Estimates for ideal, clean interfaces

Calculations on the Cu3Al(001) [Pmmn]/copper aluminum diselenide (110) [I-42d] interface with ML-r2SCAN+rVV10 (remark: this method failed a lab check: work of separation) yield a work per unit area to separate the interface into two free surfaces of 1.07 J/m^2.
With ML-r2SCAN+rVV10, we obtain for the HfMo2(100) [Fd-3m]/zinc indium selenide (001) [I-4] interface (remark: this method failed a lab check: work of separation) a work per unit area to separate the interface into two free surfaces of 3.1 J/m^2.
Calculations on the tantalum(110) [Im-3m]/indium phosphide (110) [F-43m] interface with ML-r2SCAN+rVV10 (remark: this method failed a lab check: work of separation) yield a work per unit area to separate the interface into two free surfaces of 2.91 J/m^2.
Calculations on P-3m1 Ta2C(0001) on Fm-3m TaN(100) with ML-r2SCAN+rVV10 yield a work per unit area to separate the interface into two free surfaces of 3.76 J/m^2.
With ML-r2SCAN+rVV10, we obtain for the niobium arsenide (001) [I4_1md]/rubidium hexachloroplatinate (111) [Fm-3m] interface (remark: this method failed a lab check: work of separation) a work per unit area to separate the interface into two free surfaces of 1.61 J/m^2.
With ML-r2SCAN+rVV10, we obtain for the cobalt(10-10) [P6_3/mmc]/niobium digermanide (10-10) [P6_222] interface a work per unit area to separate the interface into two free surfaces of 3.42 J/m^2.
Calculations on the palladium diarsenide (110) [Pa-3]/platinum monogermanide (101) [Pnma] interface with ML-r2SCAN+rVV10 yield a work per unit area to separate the interface into two free surfaces of 1.79 J/m^2.
Calculations on the silver thiophosphate (100) [Pmn2_1]/yttrium orthovanadate (100) [I4_1/amd] interface with ML-r2SCAN+rVV10 yield a work per unit area to separate the interface into two free surfaces of 0.59 J/m^2.
With ML-r2SCAN+rVV10, we obtain for the PtIn2(110) [Fm-3m]/titanium diboride (0001) [P6/mmm] interface a work per unit area to separate the interface into two free surfaces of 3.6 J/m^2.
With ML-r2SCAN+rVV10, we obtain for the gold(100) [Fm-3m]/CaMg2Sb2(0001) [P-3m1] interface (remark: this method failed a lab check: work of separation) a work per unit area to separate the interface into two free surfaces of 1.54 J/m^2.
Calculations on the PtCoO2(0001) [R-3m]/HfMo2(110) [Fd-3m] interface with ML-r2SCAN+rVV10 yield a work per unit area to separate the interface into two free surfaces of 6.92 J/m^2.
With ML-r2SCAN+rVV10, we obtain for the CaTi2O4(001) [Cmcm]/yttrium orthovanadate (110) [I4_1/amd] interface (remark: this method failed a lab check: work of separation) a work per unit area to separate the interface into two free surfaces of 1.33 J/m^2.